# Approximate values from a learned model for real and hypothetical materials (not first-principles results)

MgScO(BO3) [Pnma]; ML-r2SCAN (remark: without LO-TO splitting); highest phonon wavenumber at q = 0 (without LO–TO splitting) 1405 cm^-1